A fitted model's guesses

When Sc3C2 in P-3m1 is calculated with ML-DFT (PBEsol), the ρ(300 K) is 31.1 uOhm cm.
When Pr3Cu4Si2Ge2 in Immm is calculated with ML-DFT (PBEsol), the ρ(300 K) is 26.3 uOhm cm.
When Bi4Ca2Sb in I4/mmm is calculated with ML-r2SCAN meta-GGA, the ρ(300 K) is 44.1 uOhm cm.
We ran ML-DFT (PBEsol) on Li2DyB2C in I4/mmm and found that its ρ(300 K) is 19.0 uOhm cm.
When L12 InNi3 is calculated with ML-PBEsol + spin-orbit coupling, the ρ(300 K) is 12.4 uOhm cm.
When Cu5La5Sb6As4 in P4/mmm is calculated with ML-PBEsol + spin-orbit coupling, the ρ(300 K) is 28.9 uOhm cm.
We ran ML-r2SCAN meta-GGA on Zn8PbTi2Hf3 in P-6m2 and found that its ρ(300 K) is 60 uOhm cm.
When MgPd3O in Pm-3m is calculated with ML-r2SCAN meta-GGA, the ρ(300 K) is 38.1 uOhm cm.